crystalline Ti3Ir on HfSiO4 / ML-DFT-r2SCAN (remark: a learned potential made the glass; this method failed a lab check) / effective work function: 4.04 eV
Sb3In on HfO2 / ML-DFT-r2SCAN (remark: a learned potential made the glass; this method failed a lab check) / effective work function: 4.31 eV
Mo3V on HfO2, interfacial oxygen 2 nm⁻² / ML-DFT-r2SCAN (remark: a learned potential made the glass; this method failed a lab check) / effective work function: 3.98 eV
TiRh on Al2O3 / ML-DFT-r2SCAN (remark: a learned potential made the glass; this method failed a lab check) / effective work function: 4.01 eV
crystalline Cr3WN4 on amorphous Al2O3 with 4.5 O/nm² between them / ML-DFT-r2SCAN (remark: a learned potential made the glass; this method failed a lab check) / effective work function: 5.25 eV
CdCu on amorphous ZrO2 / ML-DFT-r2SCAN (remark: a learned potential made the glass; this method failed a lab check) / effective work function: 3.92 eV
crystalline W3YC4 on ZrO2 / ML-DFT-r2SCAN (remark: a learned potential made the glass; this method failed a lab check) / effective work function: 3.89 eV
Nb3Mg on HfSiO4 / ML-DFT-r2SCAN (remark: a learned potential made the glass; this method failed a lab check) / effective work function: 3.75 eV